| Compound | Space group | Method | Minimum principal-axis bare plasma energy ħω_p,min [eV] |
|---|---|---|---|
| Mg2NiAu4 | I4/mmm | ML-r2SCAN meta-GGA | 3.59 |
| PPd₆Sc₅ | Cmmm | ML-r2SCAN meta-GGA | 3.44 |
| ZrCoTi₅ | P4/mmm | ML-r2SCAN meta-GGA | 2.63 |
| TaPd4Au | C2/m | ML-r2SCAN meta-GGA | 3.69 |
| ZrTi₃Ge₂As₂ | P3m1 | ML-r2SCAN meta-GGA | 2.33 |
| YCuAgTeAs | I4/mmm | ML-r2SCAN meta-GGA | 1.12 |
| Co₃Pd₂ | I4/mmm | ML-r2SCAN meta-GGA | 5.86 |
| Sc₄IrAl₃ | P4/mmm | ML-r2SCAN meta-GGA | 2.72 |
| Ca4Si2Ga3 | C2/m | ML-r2SCAN meta-GGA | 1.64 |
| YOTaS2 | P4/nmm | ML-r2SCAN meta-GGA | 0.30 |
| La₆ZrLi₂ | C2/m | ML-r2SCAN meta-GGA | 2.22 |
| ScCoGe2 | Amm2 | ML-r2SCAN meta-GGA | 2.25 |
| Rh₄CoSnBi | P-1 | ML-r2SCAN meta-GGA | 2.48 |
| Nb8Si | I4/mmm | ML-r2SCAN meta-GGA | 3.87 |
| ZrRhPdZn | I-4m2 | ML-r2SCAN meta-GGA | 2.52 |
| NdNi₂Al₂ | P3m1 | ML-r2SCAN meta-GGA | 3.45 |